# Neural-network predictions for materials that may not exist

- NiAl(110) coating on brookite-type TiO2(001): ML-r²SCAN+rVV10 with HSE06 band edges Schottky barrier height for electrons 0.42 eV